Machine-learning estimates, not calculations

Within ML-predicted HSE06 hybrid DFT, the Mo-Si pair ($\mathrm{Mo_{Hf}}$–$\mathrm{Si_{Hf}}$) in monoclinic HfO$_{2}$ (P2$_{1}$/c) is found to have a pair binding energy (energy cost of separating the pair) for ($\mathrm{Mo_{Hf}}$-$\mathrm{Si_{Hf}}$)$^{3-}$ from $\mathrm{Mo_{Hf}}^{1-}$ + $\mathrm{Si_{Hf}}^{2-}$ of -0.37 eV. Within ML-predicted HSE06 hybrid DFT, Cl on C's site next to S on C's site in 4H-SiC (P63mc) is found to have a pair binding energy (energy cost of separating the pair) for ($\mathrm{Cl_{C}}$-$\mathrm{S_{C}}$)$^{5+}$ from $\mathrm{Cl_{C}}^{3+}$ + $\mathrm{S_{C}}^{2+}$ of -2.42 eV. The B-Be pair ($\mathrm{B_{Si}}$–$\mathrm{Be_{i}}$) in diamond cubic Si was studied in ML-HSE06 hybrid DFT (remark: shallow levels aren't counted), where its charge-state transition level (1+/0) referenced to the VBM equals 0.95 eV. Within surrogate HSE06 hybrid DFT, the Ti-W pair ($\mathrm{Ti_{Al}}$–$\mathrm{W_{Al}}$) in alpha-Al$_{2}$O$_{3}$ is found to have a pair binding energy (energy cost of separating the pair) for ($\mathrm{Ti_{Al}}$-$\mathrm{W_{Al}}$)$^{0}$ from $\mathrm{Ti_{Al}}^{0}$ + $\mathrm{W_{Al}}^{0}$ of 0.52 eV. Within surrogate HSE06 hybrid DFT, the Sb-vacancy pair ($\mathrm{Sb_{Zn}}$–$\mathrm{Va_{O}}$) in GaInO$_{4}$Zn (P2/m) (ordered alloy) is found to have a pair binding energy (energy cost of separating the pair) for ($\mathrm{Sb_{Zn}}$-$\mathrm{Va_{O}}$)$^{5+}$ from $\mathrm{Sb_{Zn}}^{3+}$ + $\mathrm{Va_{O}}^{2+}$ of -1.86 eV. The Ca-Mo pair ($\mathrm{Ca_{Al}}$–$\mathrm{Mo_{Al}}$) in w-AlN was studied in surrogate HSE06 hybrid DFT, where its pair binding energy (energy cost of separating the pair) for ($\mathrm{Ca_{Al}}$-$\mathrm{Mo_{Al}}$)$^{2-}$ from $\mathrm{Ca_{Al}}^{1-}$ + $\mathrm{Mo_{Al}}^{1-}$ equals -0.27 eV. The Al-Te pair ($\mathrm{Al_{Si}}$–$\mathrm{Te_{O}}$) in quartz (O$_{2}$Si) (P3$_{2}$21) was studied in ML-HSE06 hybrid DFT, where its pair binding energy (energy cost of separating the pair) for ($\mathrm{Al_{Si}}$-$\mathrm{Te_{O}}$)$^{1+}$ from $\mathrm{Al_{Si}}^{0}$ + $\mathrm{Te_{O}}^{1+}$ equals 3.21 eV. Within surrogate HSE06 hybrid DFT, the Zr-Zr pair ($\mathrm{Zr_{Ga}}$–$\mathrm{Zr_{Ga}}$) in wurtzite GaN (P6$_{3}$mc) (remark: shallow levels aren't counted) is found to have a charge-state transition level (2+/1+) referenced to the VBM of 2.92 eV. Within ML-predicted HSE06 hybrid DFT, the C-Na pair ($\mathrm{C_{Si}}$–$\mathrm{Na_{i}}$) in β-N$_{4}$Si$_{3}$ is found to have a pair binding energy (energy cost of separating the pair) for neutral pair from neutral constituents of 2.81 eV. Within ML-estimated HSE06 hybrid DFT, the Ag-Mg pair ($\mathrm{Ag_{Ga}}$–$\mathrm{Mg_{Ga}}$) in zinc-blende AsGa is found to have a pair binding energy (energy cost of separating the pair) for ($\mathrm{Ag_{Ga}}$-$\mathrm{Mg_{Ga}}$)$^{2-}$ from $\mathrm{Ag_{Ga}}^{1-}$ + $\mathrm{Mg_{Ga}}^{1-}$ of -0.16 eV. Substitutional P complexed with substitutional vanadium in diamond (C) was studied in estimated HSE06 hybrid DFT, where its pair binding energy (energy cost of separating the pair) for ($\mathrm{P_{C}}$-$\mathrm{vanadium_{C}}$)$^{1+}$ from $\mathrm{P_{C}}^{1+}$ + $\mathrm{vanadium_{C}}^{0}$ equals -0.7 eV. The S-Fe pair ($\mathrm{S_{O}}$–$\mathrm{Fe_{i}}$) in B4 OZn was studied in ML-predicted HSE06 hybrid DFT (remark: shallow levels aren't counted), where its charge-state transition level (3+/2+) referenced to the VBM equals 0.34 eV. The Sc-W pair ($\mathrm{Sc_{Zr}}$–$\mathrm{W_{Zr}}$) in baddeleyite (O$_{2}$Zr) was studied in ML-HSE06 hybrid DFT, where its pair binding energy (energy cost of separating the pair) for ($\mathrm{Sc_{Zr}}$-$\mathrm{W_{Zr}}$)$^{2-}$ from $\mathrm{Sc_{Zr}}^{1-}$ + $\mathrm{W_{Zr}}^{1-}$ equals -0.13 eV.